Estimated by a model fitted to DFT

## Hf0.5Zr0.5O2 in hafnia's polar orthorhombic form, with Hf and Zr in alternate (001) planes, single Ca atom replacing Hf as a nearest neighbour of the Ge-on-Hf substitution
ML-predicted HSE06 results
remark: shallow levels aren't counted
ε(-2/-4) − E_V: 4.55 eV

## monoclinic Ga2O3, 1NN complex of an interstitial Ga atom with a single Mn interstitial
ML-estimated HSE06 results
remark: shallow levels aren't counted
+3/+1 charge-state transition energy above the VBM: 3.51 eV

## germanium, vacancy of Ge next to interstitial C
estimated HSE06 results
remark: shallow levels aren't counted
-1/-2 thermodynamic level (from VBM): 0.52 eV

## bixbyite In2O3, nearest-neighbor pair of a Mn atom at an interstitial site and a Na atom occupying an In site
estimated HSE06 results
remark: shallow levels aren't counted
location of ε(+3/+2) above the valence band edge: 0.33 eV

## 4H-SiC (P63mc), 1NN complex of In on the C sublattice with a single Mg atom replacing C
surrogate HSE06 results
remark: shallow levels aren't counted
ε(+1/0) above the valence band maximum: 1.14 eV

## monoclinic HfO2, one Fe atom in an interstitial position as a nearest neighbour of the V_Hf defect
ML-estimated HSE06 results
remark: shallow levels aren't counted
ε(+3/+2) referenced to the valence band edge: 0.51 eV

## beta-Si3N4, B on Si's site next to La on Si's site
ML-estimated HSE06 results
remark: shallow levels aren't counted
position of the -1/-2 level above the VBM: 2.37 eV

## Si-I, single Cl interstitial as a nearest neighbour of Au on the Si sublattice
ML-HSE06 results
remark: shallow levels aren't counted
thermodynamic +1/0 level above the valence band: 0.28 eV

## baddeleyite (ZrO2), complex of a single Mn interstitial and Nb occupying one Zr site at nearest-neighbour separation
surrogate HSE06 results
remark: shallow levels aren't counted
ε(+5/+4) above the valence band maximum: 1.06 eV

## zinc-blende ZnTe, complex of As on the Zn site and a Mn atom at an interstitial site
ML-HSE06 results
remark: shallow levels aren't counted
+1/0 charge-state transition energy above the VBM: 0.75 eV

## wurtzite GaN (P63mc), one W atom in place of a host Ga atom and a single Be atom replacing Ga side by side
ML-predicted HSE06 results
remark: shallow levels aren't counted
+2/+1 level, VBM-referenced: 1.7 eV

## 2H-MoS2 (P63/mmc), first-neighbour pair formed by Mn occupying one Mo site and Si substituting for S
estimated HSE06 results
remark: shallow levels aren't counted
location of ε(0/-1) above the valence band edge: 0.73 eV

## sapphire (Al2O3), H at an interstitial site next to As on the Al sublattice
ML-estimated HSE06 results
remark: shallow levels aren't counted
transition level above valence band (-1/-3): 6.73 eV

## bulk 2H-WSe2, first-neighbour pair formed by a single O atom replacing Se and an extra Fe atom between lattice sites
surrogate HSE06 results
remark: shallow levels aren't counted
energy of the +1/0 transition above the valence band top: 1.26 eV

## wurtzite ZnO, Ga_O-Mg_Zn pair
surrogate HSE06 results
remark: shallow levels aren't counted
energy of the +3/+1 transition above the valence band top: 1.01 eV

## cubic diamond (C), B_C-H_i complex
ML-predicted HSE06 results
remark: shallow levels aren't counted
transition level above valence band (-1/-2): 5.05 eV

## hexagonal La2O3 (P-3m1), Ti replacing a La atom paired with an extra, interstitial F atom
ML-predicted HSE06 results
remark: shallow levels aren't counted
location of ε(0/-1) above the valence band edge: 4.03 eV

## zinc-blende GaAs, aluminum in place of one gallium atom paired with carbon on the gallium site
ML-estimated HSE06 results
remark: shallow levels aren't counted
(+1/-1) level measured from the valence band maximum: 1.24 eV

## rutile SnO2, Al on Sn's site next to Cd on Sn's site
ML-predicted HSE06 results
remark: shallow levels aren't counted
0/-1 level, VBM-referenced: 0.93 eV

## wurtzite AlN (P63mc), K_Al-V_N pair
ML-estimated HSE06 results
remark: shallow levels aren't counted
E(+3/+2) − E_VBM: 0.3 eV

## cubic BN, Si occupying one N site and a single Co interstitial side by side
estimated HSE06 results
remark: shallow levels aren't counted
energy of the -1/-2 transition above the valence band top: 5.76 eV

## cubic CaF₂ (Fm3̄m, cubic), complex of a vanadium interstitial and a S-for-F substitution
ML-HSE06 results
remark: shallow levels aren't counted
ε(+/0) − E_v: 6.13 eV

## cubic ZnSe, O_Se substitution next to a Fe interstitial
ML-estimated HSE06 results
remark: shallow levels aren't counted
thermodynamic +1/0 level above the valence band: 1.62 eV

## quartz-type GeO2, magnesium on the germanium site beside gallium in place of one germanium atom
ML-HSE06 results
remark: shallow levels aren't counted
0/-1 level, VBM-referenced: 1.97 eV